Estimates, from a fitted model

Table. ML-estimated dielectric constant.
Be0.1Mg0.9O = 10
CdZrTa2O8 = 28
NiGa0.08Al1.92O4 = 8
KBiMoWO8 = 25
As4Cu2O3Sr4Zn3 = 18
Ca2(Se2O5)(SeO3) = 8
PrTm0.2Sc0.8O3 = 25
Mg2Si3O8 = 9